A machine-learned model estimated all of the following values to approximate the stated functional; they are not calculations or measurements. Some random noise has been added.

For substitutional N where Ti meets SiGe (110) (remark: an idealized interface), the segregation energy (final minus initial energy as the dopant leaves the semiconductor interior for the best interface site) at the estimated r²SCAN level of theory is -3.4 eV.
Note on one Zn atom in place of a host Si atom where Cr3Si meets SiGe (001) (remark: an idealized interface): dopant segregation energy with estimated r²SCAN is -1.34 eV.
As for an interface between Mo3Ge (A15) and SiGe (110) containing the N interstitial (remark: an idealized interface), the interface segregation energy (lowest-energy interface site minus semiconductor bulk site) with estimated r²SCAN comes out at -1.7 eV.
As for substitutional N on the Ge site at the junction of PdIn and Ge (001) (remark: an idealized interface), the segregation energy (best interface site versus semiconductor bulk, negative values favour pile-up) with estimated r²SCAN comes out at -1.6 eV.
The solute segregation energy (energy with the dopant at its preferred interface site less that with it in the semiconductor) obtained with estimated r²SCAN for Ga on a host lattice site at the PdGa5/Si (110) interface (remark: an idealized interface) is -0.7 eV.
